ML-HSE predicts that a missing O atom in cubic SnOSe in P2₁3 (remark: further charges may be stable) has an ε(+1/0) − Ev of 0.84 eV.
ML-r²SCAN with HSE06 band edges gives Si on the Ga site in trigonal ordered Ga₀.₅Al₀.₅N in P3m1 (remark: further charges may be stable) an ε(+1/0) − Ev of 4.18 eV.
ML-r²SCAN with HSE06 band edges gives Mg on the Cu site in tetragonal AgCuCdSiSe₄ in I4̄ (remark: further charges may be stable) an ε(+1/0) − Ev of 1.34 eV.
ML-DD-RSH-CAM predicts that interstitial Mn in monoclinic MnP₂S₆ in C2/c (remark: further charges may be stable) has an ε(+1/0) − Ev of 2.36 eV.
ML-HSE gives Sn on the In site in orthorhombic BaIn₂Se₄ in Fddd (remark: further charges may be stable) an ε(+1/0) − Ev of 2.02 eV.
ML-DD-RSH-CAM gives interstitial K in monoclinic K₃EuPdF₁₀ in P2 (remark: further charges may be stable) an ε(+1/0) − Ev of 5.32 eV.
ML-r²SCAN with HSE06 band edges predicts that a missing O atom in rhombohedral RbTmO₂ in R3̄m (remark: further charges may be stable; 4f levels left out) has an ε(+1/0) − Ev of 4.28 eV.
ML-r²SCAN with HSE06 band edges gives S on the Sn site in triclinic Sr₂TiSnSi₂O₁₀ in P1̄ (remark: further charges may be stable) an ε(+1/0) − Ev of 2.94 eV.
ML-r²SCAN with HSE06 band edges predicts that Pb on the Bi site in monoclinic BaBi₂B₄O₁₀ in P2₁/c (remark: further charges may be stable) has an ε(+1/0) − Ev of 1.00 eV.
ML-HSE predicts that O vacancy in K2CeO3 in C2/m (remark: further charges may be stable) has an ε(+1/0) − Ev of 3.51 eV.
ML-r²SCAN with HSE06 band edges gives In on the Cu site in tetragonal CuAlSe₂ in I4̄2d (remark: further charges may be stable) an ε(+1/0) − Ev of 1.44 eV.
ML-DD-RSH-CAM gives N on the Se site in orthorhombic GeSe₂ in Fdd2 (remark: further charges may be stable) an ε(+1/0) − Ev of 0.79 eV.
ML-DD-RSH-CAM gives F on the O site in monoclinic YWSbO₆ in P2/c (remark: further charges may be stable) an ε(+1/0) − Ev of 3.34 eV.
ML-HSE gives Sm on the Ag site in tetragonal AgIn₂PSe₂ in I4̄m2 (remark: further charges may be stable; 4f levels left out) an ε(+1/0) − Ev of 0.88 eV.
ML-r²SCAN+rVV10 with HSE06 band edges predicts that O on the S site in monoclinic BaS₂ in C2/c (remark: further charges may be stable) has an ε(+1/0) − Ev of 0.56 eV.
ML-HSE gives Ge on Al's site in AuAlGeS4 in I-4 (remark: further charges may be stable) an ε(+1/0) − Ev of 2.03 eV.
ML-r²SCAN with HSE06 band edges gives Al on the Zn site in orthorhombic ZnSiAsP in I2₁2₁2₁ (remark: further charges may be stable) an ε(+1/0) − Ev of 1.76 eV.
ML-r²SCAN+rVV10 with HSE06 band edges predicts that In on the Cd site in tetragonal ordered Cd₀.₅Zn₀.₅Te in I4̄2d (remark: further charges may be stable) has an ε(+1/0) − Ev of 1.79 eV.
ML-r²SCAN with HSE06 band edges predicts that a Sb-on-Ba antisite defect in monoclinic Ba₂SbO₂SI in P2₁/m (remark: further charges may be stable) has an ε(+1/0) − Ev of 2.18 eV.
ML-r²SCAN with HSE06 band edges predicts that Nb on the Hf site in monoclinic Na₇Hf₇TaAgF₄₁ in P2₁/m (remark: further charges may be stable) has an ε(+1/0) − Ev of 3.08 eV.
ML-DD-RSH-CAM gives Nb on Mg's site in MgNb2O6 in Pbcn (remark: further charges may be stable) an ε(+1/0) − Ev of 4.97 eV.
ML-HSE gives Br on the Se site in tetragonal AgIn₅Se₈ in P4̄2m (remark: further charges may be stable) an ε(+1/0) − Ev of 1.16 eV.
ML-HSE gives S on N's site in Ba2VN3 in Cmce (remark: further charges may be stable) an ε(+1/0) − Ev of 1.92 eV.
ML-HSE gives F on the Te site in rhombohedral Bi₃SbTe₆ in R3̄m (remark: further charges may be stable) an ε(+1/0) − Ev of 0.65 eV.